Estimates for ideal, clean interfaces

We ran estimated r²SCAN+rVV10 on the cubic RuGe(100)/spinel zinc thioaluminate (110) interface and found that its work of separation is 0.97 J/m².
When the monoclinic molybdenum dioxide (100)/hexagonal La10Si8O3(10-10) interface is calculated with estimated r²SCAN+rVV10, the work of separation is 1.89 J/m².
We ran estimated r²SCAN+rVV10 on the fcc silver(110)/Mn5Si3-type Y5Si3(10-10) interface and found that its work of separation is 2.29 J/m².
We ran estimated r²SCAN+rVV10 on the hexagonal ruthenium(0001)/cubic LaPb3(100) interface and found that its work of separation is 2.85 J/m².